Approximate values from a learned model (not simulated directly)

## cubic MgS [#225], Mg-site Ni, under the most favorable growth conditions for the defect
ML-r²SCAN with HSE06 band edges results
remark: further charges may be stable
midgap formation energy: 0.53 eV

## cubic Sc4Zn6In6Ni [#229]
ML-r2SCAN results
ωp: 3.40 eV